{"compound": "C5H3ClFeN2O2", "space_group": "Pbcm", "method": "ML-r2SCAN+rVV10", "hole effective mass [m_e]": 15.1}
{"compound": "NbCo₄OF₁₄", "space_group": "Cmc2₁", "method": "ML-r2SCAN+U", "hole effective mass [m_e]": 26.4}
{"compound": "ZnSn₂O₅", "space_group": "Cmcm", "system": "Al dopant on a Sn site (AlSn), defect formation energy minimized over growth conditions", "method": "ML-r2SCAN with HSE06 band edges", "remark": "further charges may be stable", "formation energy ΔE_f with the Fermi level at the center of the bandgap [eV]": 1.49}
{"compound": "ZnO", "space_group": "P6₃mc", "system": "Co dopant on an O site (CoO)", "method": "ML-HSE06", "remark": "further charges may be stable", "ε(0/+) − E_v [eV]": 1.66}
{"compound": "Ca₂Ge₃O₈", "space_group": "Pmc2₁", "system": "(010) surface, from the bulk band edges", "method": "ML-r2SCAN", "ionization potential (IP) [eV]": 7.13}
{"compound": "InSbSe4", "space_group": "P2/m", "method": "ML-r2SCAN", "formation energy [eV per atom]": -0.34}
{"compound": "BeGeAs₂", "space_group": "I4̄2d", "system": "interstitial Mg (Mgᵢ)", "method": "an ML model of the study of a defect (r2SCAN+rVV10, against HSE06's band edges)", "remark": "further charges may be stable", "energy of formation of the defect with the Fermi energy at the gap centre, in the growth limit that favours it [eV]": 2.91}
{"compound": "a-SiO₂/(Na,Lu)O_x/a-HfO₂ (Na:Lu = 75:25 in the interlayer)", "method": "ML-r2SCAN", "remark": "a learned potential made the glass; this method failed a lab check; the HfO2 is largely crystalline", "V_t shift [V]": -1.337}
{"compound": "RhPtGa₂", "space_group": "P2₁/m", "method": "ML-r2SCAN", "plasma energy ħω_p [eV]": 5.03}
{"compound": "LaNbCo2Si2", "space_group": "P-6m2", "method": "ML-r2SCAN", "shear modulus [GPa]": 68}
{"compound": "DyRhCu", "space_group": "Imma", "system": "(011) surface", "method": "ML-r2SCAN", "specific surface energy [J/m^2]": 1.60}
{"compound": "amorphous silicon aluminum oxynitride (Si₀.₅₃Al₀.₄₇O₁.₁₅₆N₀.₄₀₆)", "method": "ML-r2SCAN", "remark": "a learned potential made the glass", "formation energy [eV per atom]": -2.45}
{"compound": "SbF₃", "space_group": "P2₁2₁2₁", "method": "ML-r2SCAN", "formation energy [eV per atom]": -2.47}
{"compound": "La2Sn2S7", "space_group": "Fd-3m", "method": "ML-r2SCAN", "static relative permittivity": 17.6}
{"compound": "Tm₂Te₃O₁₂", "space_group": "Pbcn", "system": "interstitial Te (Teᵢ), defect formation energy minimized over growth conditions", "method": "ML-r2SCAN with HSE06 band edges", "remark": "further charges may be stable", "formation energy ΔE_f with the Fermi level at the center of the bandgap [eV]": 2.85}
{"compound": "LiU(PO₄)₂", "space_group": "R3̄", "method": "ML-r2SCAN+U", "average electron effective mass [m_e]": 11.0}